TaMoRuPt(1110) surface (No. 119) by ML-RPBE -> RPBE ΔE_ads(*H) -0.64 eV
Al(110) surface (No. 229) by ML-RPBE -> energy of adsorption of OH (GGA-RPBE) -0.98 eV
Si2Ge3P5(112) surface (No. 2) by an ML model of the study of adsorption in HSE06 (starting from r2SCAN+rVV10's structures) -> HSE06 ΔE_ads(H) -0.34 eV
MoGaGe(0001) surface (No. 153) by an ML model of the study of adsorption in HSE06 (starting from r2SCAN's structures) -> HSE06 adsorption energy of COOH -1.37 eV
L21 Ni2MnSi(110) surface by an ML model of the study of adsorption in HSE06 (starting from r2SCAN's structures) -> HSE06 adsorption energy of H2O -0.55 eV
Cr3MnNi12(104) surface (No. 123) by ML-DFT-r2SCAN -> r²SCAN adsorption energy of H -0.80 eV
Ti3SiC2 MAX phase(10-10) surface by ML-RPBE -> RPBE ΔE_ads(*H) 0.01 eV
La3Sn4Bi (I4/mcm), (101) surface by ML-RPBE -> RPBE ΔE_ads(*H) -0.17 eV
VCrP2(001) surface (No. 26) by an ML model of the study of adsorption in HSE06 (starting from r2SCAN's structures) -> HSE06 ΔE_ads(O) -0.98 eV
Sr4SiSe2 (I4/mmm), (100) surface by ML-RPBE -> energy of adsorption of CO (GGA-RPBE) -0.93 eV
Ru4ReZn3(010) surface (No. 47) by ML-RPBE -> RPBE ΔE_ads(*Cl) -0.91 eV
GeAsSe(100) surface (No. 12) by an ML model of the study of adsorption in HSE06 (starting from r2SCAN+rVV10's structures) -> HSE06 ΔE_ads(O) 1.76 eV
ThCr6S8(11-20) surface (No. 148) by an ML model of the study of adsorption in HSE06 (starting from r2SCAN's structures) -> HSE06 adsorption energy of OH -0.80 eV
MgCo3Ga4(110) surface (No. 123) by ML-DFT-r2SCAN -> r²SCAN adsorption energy of N -0.30 eV
Sc4Rh12P(111) surface (No. 229) by an ML model of the study of adsorption in HSE06+D4 (starting from r2SCAN+rVV10's structures) -> H adsorption energy (HSE06+D4) -1.06 eV
Hf5Al5B5C(111) surface (No. 12) by an ML model of the study of adsorption in HSE06+D4 (starting from r2SCAN's structures) -> HSE06-D4 adsorption energy of OH -1.97 eV